Note: every value here is a machine-learned estimate of the named method's result; none was calculated or measured. Some random noise has been added.

As for a monovacancy with one B and one Sb substituted in its first shell in diamond-cubic Ge (Fd-3m), the full dissociation energy (cost of separating the cluster into a vacancy and individual dopants, all neutral) with estimated HSE06 comes out at 1.6 eV.
If you need the binding energy of the complex (neutral pair from neutral constituents, energy cost of separating the pair) for interstitial Ni next to interstitial vanadium in zinc-blende GaP (F-43m), estimated HSE06 gives 1.0 eV.
This section concerns a complex of one vacancy and two N and two C on adjoining lattice sites in Ge (remark: all defects neutral), whose overall binding energy in estimated HSE06 is 3.81 eV.
The estimated HSE06 result for the defect-defect binding energy of 1L MoSe2 with boron on the Mo sublattice sitting right next to the Ni_Mo substitutional defect (remark: all defects neutral) is 1.80 eV.
Our estimated HSE06 estimate of the Eb for neutral pair from neutral constituents (positive = bound) for Cd on In's site next to Cu on In's site in CuAu-I ordered InGaAs2 (P-4m2, an ordered alloy) is 0.0 eV.
Estimated r²SCAN puts the interfacial segregation energy (energy at the preferred interface site, taking the semiconductor interior as zero) for an interstitial gold atom located at the SiGe (100)/Rh2Ge (Co2Si type) boundary (remark: an idealized interface) at -2.4 eV.
For the interfacial segregation energy for the boron-on-Si substitution at the boundary between SiGe (100) and a film of Cr3Si (remark: an idealized interface), the estimated r²SCAN value is -1.5 eV.
Q: What is the estimated HSE06 binding energy Eb for neutral defects (isolated defects minus complex) for a Ta substitutional on Zn adjacent to a Be substitutional on Zn (TaZn–BeZn) in ZnTe? A: 0.7 eV.
The cluster binding energy (isolated neutral vacancy and dopants minus the neutral cluster) that estimated HSE06 assigns to a cluster of one In and one Zn substituted next to a vacancy in germanium is 2.1 eV.
Going by estimated HSE06, the stepwise interstitial binding energy for the Al4V cluster in Ge after capturing a single iron interstitial (remark: all defects neutral) should be 2.1 eV.
System: an interface between LaCu2 (relaxed from COD 1524225) and Si (100) containing gallium at a site normally held by Si (remark: an idealized interface); functional: estimated r²SCAN; segregation energy per dopant atom: about -1.4 eV.
The table lists the estimated r²SCAN relaxed work of adhesion for Rh (111) on LiGaO2 (010) with 10.0 atoms of silicon per square nanometre between them (remark: not checked against measurements) as 1.1 J/m².
If estimated HSE06 is used for the complex formed by a B dopant on an Al site and a Fe dopant on an Al site in corundum (aluminum(III) oxide), the resulting binding energy (positive if they attract) (between neutral defects) is 1.2 eV.
The table lists the estimated r2SCAN+rVV10 relaxed film-substrate work of separation for Cu (111)/HfSiO4 (100) with an amount of sulfur equivalent to 0.64 ML between film and substrate (remark: this method failed a lab check: a work of adhesion's change between two substrates) as 0.56 J/m².
